Machine-learning estimates, not calculations

estimated r2SCAN+rVV10 predicts that fcc Cu(100) on rhombohedral Sr$_2$NBr(0001) (remark: this method failed a lab check: work of separation) has a work of separation of 0.44 J/m².